Estimated by a model fitted to DFT

* zinc-blende CdTe, W_i diffusion, q=+2: ML-predicted DFT (r2SCAN) migration barrier 1.03 eV
* wurtzite GaN, Fe_i diffusion, q=0: ML-predicted hybrid DFT (HSE06) migration barrier 0.9 eV
* BAs (space group F-43m), Cr migration by the interstitial mechanism, zinc-blende, charge +1: ML-DFT (r2SCAN) migration barrier 1.89 eV
* zircon-type ZrSiO4, Se_i diffusion, q=+2: estimated DFT (r2SCAN) migration barrier 0.96 eV
* 4H-SiC, V_Si-mediated Sn_Si diffusion, q=+1: ML-DFT (r2SCAN) migration barrier 6.4 eV
* tetragonal ZrO2, V_Zr-mediated Sc_Zr diffusion, q=-5: ML-DFT (r2SCAN) migration barrier 2.96 eV
* TiO2 (space group P42/mnm), Ta migration by the interstitial mechanism, rutile, charge +3: ML-estimated DFT (r2SCAN) migration barrier 1.74 eV
* CaF2 (space group Fm-3m), La migration by the interstitial mechanism, fluorite-type, charge +3: surrogate DFT (r2SCAN) migration barrier 3.08 eV
* cuprite Cu2O, N_i diffusion, q=+1: ML-estimated DFT (r2SCAN) migration barrier 0.99 eV
* monoclinic HfO2, Ni_i diffusion, q=+3: surrogate hybrid DFT (HSE06) migration barrier 3.46 eV
* ordered zinc-blende In0.5Ga0.5As, Pt_i diffusion, q=0: ML-estimated hybrid DFT (HSE06) migration barrier 0.51 eV
* θ-Al2O3, Sc_i diffusion, q=+3: estimated hybrid DFT (HSE06) migration barrier 1.13 eV